Machine-learning estimates, not calculations

Q: What does surrogate HSE give for the Mg_{Si}–F_{i} pair in 4H-carborundum?
A: The binding energy (positive if they attract) (Mg_Si(0) + F_i(+1) → Mg_Si–F_i(+1)) is 1.86 eV.

Q: What does estimated HSE give for the Re_{Hf}–Li_{i} pair in monoclinic hafnium dioxide?
A: The binding energy (positive if they attract) (Re_Hf(-1) + Li_i(+1) → Re_Hf–Li_i(0)) is 0.6 eV.

Q: What does ML-predicted HSE give for the Mn_{Al}–V_{N} pair in wurtzite aluminium nitride (space group P6_3mc, hexagonal)?
A: The binding energy (positive if they attract) (Mn_Al(-1) + v_N(-1) → Mn_Al–v_N(-2)) is 1.08 eV.

Q: What does estimated HSE give for the Au_{Si}–Pt_{Si} pair in diamond cubic elemental silicon?
A: The binding energy (positive if they attract) (Au_Si(-1) + Pt_Si(-1) → Au_Si–Pt_Si(-2)) is 1.39 eV.